Machine-learning estimates, not calculations

surrogate HSE06 predicts that a complex of Mn substituting for Sn and an O-site vacancy in rutile O2Sn (space group P42/mnm) (remark: shallow levels aren't counted) has a transition level above valence band (+2/+1) of 1.54 eV.

ML-estimated HSE06 predicts that Na on Be's site next to interstitial Cl in wurtzite BeO (space group P63mc) has a binding energy (positive if they attract) (Na_Be(0) + Cl_i(+2) → Na_Be–Cl_i(+2)) of 1.21 eV.

ML-estimated HSE06 predicts that Ga on Zr's site next to Ta on Hf's site in HfZrO4 (space group Pc) (an ordered alloy) (remark: shallow levels aren't counted) has a transition level below conduction band (+2/+1) of 5.15 eV.

ML-predicted HSE06 predicts that Sc on Al's site next to Ta on Al's site in alpha-Al2O3 (space group R-3c) has a binding energy (positive if they attract) (Sc_Al(0) + Ta_Al(-3) → Sc_Al–Ta_Al(-3)) of 0.99 eV.

ML-predicted r²SCAN predicts that Be diffusing interstitially in cubic AsB (space group F-43m) (zinc-blende, +2 charge state) has a migration barrier of 1.11 eV.

ML-predicted HSE06 gives Ba on Si's site next to O on N's site in β-Si3N4 (space group P63/m) a binding energy (positive if they attract) (between neutral defects) of 4.92 eV.

ML-HSE06 gives a complex of Be substituting for La and Ge substituting for Al in rhombohedral AlLaO3 (space group R-3c) a binding energy (positive if they attract) (Be_La(+1) + Ge_Al(+1) → Be_La–Ge_Al(+2)) of 0.09 eV.

estimated HSE06 gives Re diffusing interstitially in cubic CSi (space group F-43m) (3C, neutral) a migration barrier of 1.87 eV.

ML-predicted HSE06 gives Li on Hf's site next to Se on O's site in monoclinic HfO2 (space group P21/c) a binding energy (positive if they attract) (Li_Hf(-1) + Se_O(+2) → Li_Hf–Se_O(+1)) of 4.63 eV.

ML-estimated r²SCAN gives diffusion of the O(Te)-V(Te) complex in cubic ZnTe (zinc telluride) (space group F-43m) (zinc-blende, +2 charge state) a migration barrier of 1.53 eV.

ML-HSE06 gives a complex of Cu substituting for Ga and Mn substituting for Ga in wurtzite GaN (space group P63mc) a binding energy (positive if they attract) (Fermi level at the valence band's top) of 0.48 eV.

ML-predicted HSE06 predicts that a complex of Ag substituting for Zr and Mg substituting for Zr in tetragonal O4SiZr (space group I41/amd) has a binding energy (positive if they attract) (Ag_Zr(0) + Mg_Zr(0) → Ag_Zr–Mg_Zr(0)) of 0.8 eV.

estimated HSE06 predicts that Mg on Ga's site next to Mn on Zn's site in InGaZnO4 (space group P2/m) (an ordered alloy) (remark: shallow levels aren't counted) has a transition level above valence band (+2/+1) of 0.3 eV.

surrogate HSE06 predicts that Sb diffusing interstitially in cubic In2O3 (indium oxide) (space group Ia-3) (bixbyite, -1 charge state) has a migration barrier of 1.34 eV.

estimated HSE06 gives N on As's site next to interstitial Cu in zinc-blende GaAs (space group F-43m) a binding energy (positive if they attract) (between neutral defects) of 0.32 eV.

surrogate HSE06 gives a complex of Mg substituting for Ge and an interstitial Ni atom in rutile GeO2 (space group P42/mnm) (remark: shallow levels aren't counted) a transition level above valence band (+2/+1) of 0.11 eV.

ML-predicted HSE06 gives a complex of substitutional S and an interstitial O atom in diamond-cubic Ge (space group Fd-3m) a binding energy (positive if they attract) (S_Ge(+2) + O_i(0) → S_Ge–O_i(+2)) of 0.46 eV.

estimated r²SCAN gives P diffusing interstitially in cubic GaSb (gallium antimonide) (space group F-43m) (zinc-blende, neutral) a migration barrier of 0.51 eV.

ML-HSE06 predicts that a vacancy of P next to interstitial Mn in zinc-blende GaP (space group F-43m) has a binding energy (positive if they attract) (between neutral defects) of 2.45 eV.

ML-HSE06 predicts that a complex of an interstitial H atom and a N interstitial in 2H-AlN (remark: shallow levels aren't counted) has a transition level above valence band (+2/+1) of 0.83 eV.

surrogate HSE06 predicts that a complex of K substituting for Y and Ti substituting for Y in cubic O3Y2 (space group Ia-3) has a binding energy (positive if they attract) (K_Y(-2) + Ti_Y(-1) → K_Y–Ti_Y(-3)) of -0.22 eV.

ML-predicted HSE06 gives Nb on Ga's site next to interstitial F in β-Ga2O3 (space group C2/m) (remark: shallow levels aren't counted) a transition level above valence band (+2/+1) of 0.37 eV.

ML-HSE06 gives a complex of Cu substituting for B and Mo substituting for B in zinc-blende BN (remark: shallow levels aren't counted) a transition level below conduction band (-1/-2) of 0.75 eV.

surrogate HSE06 gives a complex of substitutional S and an interstitial Cu atom in diamond cubic Si (remark: shallow levels aren't counted) a transition level above valence band (+1/0) of 0.83 eV.

ML-predicted r²SCAN gives Sb migration by the interstitial mechanism in Cu2O (space group Pn-3m) (cuprite, charge -1) a migration barrier of 0.48 eV.

ML-estimated r²SCAN gives Sn migration by the vacancy mechanism in Pt (space group Fm-3m) (fcc, on Pt's site, paired with a vacancy of Pt) a migration barrier of 1.42 eV.

ML-predicted r²SCAN predicts that Cr diffusing interstitially in tetragonal SnO (tin oxide) (space group P4/nmm) (tetragonal, +1 charge state) has a migration barrier of 0.72 eV.

ML-HSE06 predicts that a complex of Cu substituting for Al and Ge substituting for Al in zinc-blende AlAs (space group F-43m) has a binding energy (positive if they attract) (between neutral defects) of 2.13 eV.

ML-estimated HSE06 predicts that a complex of Si substituting for Sc and an interstitial Fe atom in cubic O3Sc2 has a binding energy (positive if they attract) (Si_Sc(-1) + Fe_i(-1) → Si_Sc–Fe_i(-2)) of 1.14 eV.

ML-estimated HSE06 predicts that a complex of Ga substituting for Mg and an interstitial Co atom in cubic MgO (magnesium oxide) (space group Fm-3m) has a binding energy (positive if they attract) (Ga_Mg(-1) + Co_i(0) → Ga_Mg–Co_i(-1)) of 0.84 eV.

surrogate HSE06 gives a complex of Al substituting for Si and Zr substituting for Si in sinoite (N2OSi2) (remark: shallow levels aren't counted) a transition level above valence band (0/-1) of 0.98 eV.

estimated HSE06 predicts that a complex of Ge substituting for Ca and a Ca-site vacancy in α-CaF2 has a binding energy (positive if they attract) (Fermi level at the conduction band's bottom) of -1.16 eV.